Sm₃Au₃Bi₄ [I-43d], O_{Bi} / ML-r2SCAN+rVV10 with HSE06 band edges (remark: further charges may be stable; 4f levels left out) / transition level above valence band (+1/0): 0.3 eV
K₂Sr₃Br₈ [C2/m] / ML-hybrid DFT (HSE06) / electronic permittivity: 2.5
CdBe₇Ge₈N₁₆ [P1], (010)-oriented surface / ML-r2SCAN+rVV10 / ionization potential: 5.9 eV
Si7Se4S10 [Ibam], Si on S's site, in the growth that favours it most / ML-r2SCAN+rVV10 with HSE06 band edges (remark: further charges may be stable) / formation energy with Fermi level in mid gap: 3.3 eV
Ti6GaC3 [P21/m], (20-1) surface / ML-DFT (r2SCAN) / surface energy: 2.0 J/m2
FePd₂Se₆ [Pmm2], (031)-oriented surface / ML-r2SCAN+rVV10 / surface energy: 0.6 J/m2
Li₃Pr₇Ge₂S₈ [P1], (010)-oriented surface / ML-DFT (r2SCAN) / surface energy: 0.7 J/m2
Sc₆Ag₃Zn [P2₁/m], (010)-oriented surface / ML-DFT (r2SCAN) / work function: 3.7 eV
Bi₁₆Ge₂Lu₁₀O₄₇(O₂) [P1] / ML-hybrid DFT (HSE06) / formation energy: -1.9 eV/atom
C₁₆H₂₀N₂O₂ [P1], (001)-oriented surface / ML-DFT (r2SCAN) / surface energy: 0.1 J/m2
ordered MgTe₀.₇₅S₀.₂₅ [P-43m], Teᵢ, Δμ at the growth limit of lowest defect ΔHf / ML-r2SCAN+rVV10 with HSE06 band edges (remark: further charges may be stable) / formation energy with Fermi level in mid gap: 1.6 eV
Cu2MnGeSe2S2 [Pmn21], Cu vacancy / ML-hybrid DFT (HSE06) (remark: further charges may be stable) / transition level above valence band (0/-1): 0.1 eV
Ag₂SnSe₂S [Cmc2₁], Ag_{Sn} / ML-r2SCAN+rVV10 with HSE06 band edges (remark: further charges may be stable) / transition level above valence band (0/-1): 0.4 eV
W₂₂Ba₂₁Se₅₇ glass (at.%) / ML-r2SCAN with HSE06's shift (remark: a learned potential made the glass; this method failed a lab check) / predicted Tauc gap: 2.1 eV
La₂CrNi₂Ge₆ [Ccce] / ML-DFT (r2SCAN) / shear modulus: 57 GPa
amorphous Si32Se68 / ML-r2SCAN+D3 (remark: a learned potential made the glass) / predicted gap without tail states: 2.4 eV